Surrogate-model predictions

[ML-predicted r2SCAN+rVV10] Mo2C(010) (Pbcn) deposited on NbP(103) (I4_1md): interface separation energy = 3.71 J/m^2
[ML-predicted r2SCAN+rVV10] Ag(111) (Fm-3m) deposited on VRh3(100) (Pm-3m): interface separation energy = 3.3 J/m^2